Machine-learning estimates, not calculations

{"formula": "film of Cr₃C₂ (001) [Pnma] on ScPt₃ (111) [Pm3̄m]", "xc": "surrogate r2SCAN+rVV10", "ideal work of separation (W_sep) [J m-2]": 4}
{"formula": "Cmce Ga(001) on F-43m BP(100)", "xc": "surrogate r2SCAN+rVV10", "remark": "this method failed a lab check: work of separation", "ideal work of separation (W_sep) [J m-2]": 2.44}